Estimates, from a fitted model

# ML-estimated band-gap energy [eV]; ML-estimated Young's modulus [GPa]; ML-estimated energy of formation [eV/atom]
Sr6Eu4Fe3Cl6O12 = 2.28 89 -2.90
Sb2GeS4 = 1.60 40.2 -0.31
As0.1Bi1.9Te3 = 0.18 48.0 -0.15
MgAg2Ge0.75Sn0.25S4 = 2.54 46.8 -0.65
InAs0.72Sb0.28 = 0.19 66 -0.24
Zn0.95Hg0.05Se = 2.28 73 -0.82
As0.28P0.72 = 0.19 55 -0.03
Sr2.63Y0.37Ge0.22Sb2.78Se8 (Pnma, #62) = 1.17 43.1 -1.12
In0.9Ga0.1As0.96P0.04 = 0.54 74 -0.30
BiPS2O8 = 3.99 58 -1.62
AgIn2TeS2 = 1.39 41.2 -0.49
Rb3Na6BGe2S10 = 3.07 28.0 -1.15
Bi2SBr2O11 = 3.92 48.7 -0.67
CsBaPS4 = 3.96 25.3 -1.46
CsK2AsO4 = 5.00 35.4 -2.00
Ni2Zn0.53Sr0.47SnS4 = 0.80 86 -0.72
K0.95Rb0.05TmS2 = 3.99 76 -2.15
CoTeSb = 0.26 163 -0.26
Cu2ZnSnS1.03Se2.97 = 1.17 68 -0.51
Nd2Y6SeO15 = 4.10 174 -3.45
Zr3Sc2Ta8Zn3O32 = 4.54 195 -3.17
Pd0.96Pt0.04O = 0.85 104 -0.61
TiCo0.08Ni0.92O3 = 2.44 226 -2.48
Cd0.02Ba1.98YTaO6 = 4.56 213 -3.50
Mn0.79Zn0.21GeP2 = 1.34 104 -0.29
EuBr3 (P6_3/m, #176) = 2.61 29.7 -2.04
BaHgZrSe4 = 1.93 47.2 -1.41
SrS0.98Se0.02 = 4.26 85 -2.46
Y3Si3N7 = 4.09 248 -1.66
Cs2Al2In2SiS9 = 3.52 34.7 -1.22
KLa2NbO6 (P2_1/c, #14) = 4.16 113 -3.27
ZnInAgSe3 = 1.64 48.9 -0.59